Surrogate-model predictions

Q: What does ML-HSE06 give for the nearest-neighbour pair of Li occupying one Hf site and a single Ni interstitial in polar orthorhombic HfO2 (remark: shallow levels aren't counted)?
A: The ε(-4/-5) measured down from the conduction band edge is 0.07 eV.

Q: What does estimated HSE06 give for C on the O site next to an Y atom occupying a Sn site in rutile SnO2 in P42/mnm (remark: shallow levels aren't counted)?
A: The +3/+1 transition level relative to the CBM (downward) is 0.85 eV.

Q: What does ML-predicted HSE06 give for a complex of an Ag_Cu substitution and Al replacing a Cu atom in cuprite Cu2O (remark: shallow levels aren't counted)?
A: The transition level below conduction band (+1/0) is 0.61 eV.

Q: What does ML-estimated HSE06 give for Ca on Zn's site next to interstitial N in zinc-blende ZnTe (remark: shallow levels aren't counted)?
A: The 0/-1 transition level relative to the CBM (downward) is 1.68 eV.